Please note that all values here are machine-learned estimates of the indicated method's results, not actual calculations or measurements. Some random noise has been added.

Q: What is the ML-estimated HSE06 hybrid DFT pairing energy for neutral pair from neutral constituents (> 0 is attractive) for hafnium in an interstitial position neighboring a vacancy on the phosphorus sublattice in InP (indium phosphide)? A: 2.19 eV.
Going by ML-estimated HSE06 hybrid DFT, the association energy (neutral defects, positive means attraction) for a defect pair of Zn substituting for Al and La substituting for Al in corundum (alumina) should be 0.74 eV.
As for a defect pair of substitutional vanadium on the Al site and a Ta interstitial in rhombohedral lanthanum aluminate, the binding energy of the complex (neutral pair from neutral constituents, positive means attraction) with ML-estimated HSE06 hybrid DFT comes out at 2.47 eV.
Here the binding energy of the complex (> 0 is attractive) for neutral pair from neutral constituents for a Cu atom occupying a Ga lattice site complexed with a vanadium interstitial defect in 3C-GaP is given by ML-estimated HSE06 hybrid DFT as 2.7 eV.
The ML-estimated HSE06 hybrid DFT data give the E_bind for neutral defects (positive if bound) for scandium at an interstitial site complexed with zirconium at the indium position (Sc_i–Zr_In) in CuAu-I ordered InGaAs2 (ordered alloy structure) as 0.2 eV.
Checked the ML-estimated HSE06 hybrid DFT binding energy Eb (energy cost of separating the pair) for neutral pair from neutral constituents for a nearest-neighbor Al_La–C_i pair in A-La2O3 and got 1.86 eV.
For oxygen at an interstitial site complexed with molybdenum at an interstitial site in cubic BAs (F-43m), the Eb (> 0 is attractive) for neutral pair from neutral constituents at the ML-estimated HSE06 hybrid DFT level of theory is 1.4 eV.
In the case of a defect pair of the N interstitial and F replacing Se in 2H-Se₂W (P6₃/mmc, no. 194), the binding energy of the complex for neutral defects (> 0 is attractive) from ML-estimated HSE06 hybrid DFT is 2.09 eV.
If you need the binding energy (neutral defects, positive if bound) for a defect pair of a bismuth-for-gallium substitution and interstitial nickel in GaAs (gallium arsenide), ML-estimated HSE06 hybrid DFT gives about 0.6 eV.
ML-estimated HSE06 hybrid DFT | interstitial Ti next to interstitial F in 3C-gallium phosphide | binding energy (positive if they attract) (between neutral defects) | 2.3 eV
Modelling the Zn-Ca pair (Zn(i)–Ca(Zn)) in zincblende zinc monosulfide with ML-estimated HSE06 hybrid DFT, one finds that the binding energy (neutral defects, positive if bound) is 0.95 eV.
According to ML-estimated HSE06 hybrid DFT, the association energy for neutral defects (positive means attraction) for W on Al's site next to interstitial Cu in zinc-blende AlAs (F-43m) equals 1.2 eV.
The entry for a defect pair in 1L-MoTe2 with an extra Mo atom on the monolayer next to the Ca_Te substitutional defect records the ML-estimated HSE06 hybrid DFT defect binding energy (pair and separate parts all uncharged, positive means bound) as 0.8 eV.
The ML-estimated HSE06 hybrid DFT functional places the association energy (> 0 is attractive) for neutral pair from neutral constituents for a Na–Au defect pair (Na(Sr)–Au(i)) in tetragonal SrTiO3 (I4/mcm, no. 140) at 2.2 eV.
For an extra Na atom on the monolayer immediately neighbouring Mn at a site normally held by Te in 1L-MoTe2, we find the ML-estimated HSE06 hybrid DFT defect binding energy (pair and separate parts all uncharged, positive means bound) to be about 1.52 eV.
Result for the V_O–B_Ga complex in beta-gallium oxide (C2/m, monoclinic), ML-estimated HSE06 hybrid DFT level, binding energy of the complex for neutral pair from neutral constituents (positive if bound): 1.1 eV.
The short answer is that the ML-estimated HSE06 hybrid DFT E_bind (energy cost of separating the pair) for neutral pair from neutral constituents for the Sc–Al complex (Sc_Cu–Al_i) in Cu2O (Pn-3m, #224) is 1.9 eV.
